Estimates, from a fitted model

entry: La2Ni1.92Co0.08In | ML-estimated Debye temperature θ_D | 217 K
YRhC2 exhibits an ML-estimated Debye temperature Θ_D of 370 K.
For the model, ZnP gets an ML-estimated Debye temperature of 372 kelvins.
The ML-estimated Debye temperature of Pt3Ir2 (room temperature) is 380 K.